Learned estimates of DFT results (not simulated directly):

Calculations on Cd3Se2S (Cc, monoclinic) with ML-r²SCAN+SOC yield a valence-band spin splitting of 0.00 meV.
With ML-r²SCAN+SOC, we obtain for HgThLi2KAs3 (P-6m2, hexagonal) a valence-band spin splitting of 6.74 meV.
With ML-r²SCAN+SOC, we obtain for Nb2Na2BaO7 (Imm2, orthorhombic) a valence-band spin splitting of 0.09 meV.
With ML-r²SCAN+SOC, we obtain for ZnSr2As2 (Cmc2_1, orthorhombic) a valence-band spin splitting of 0.10 meV.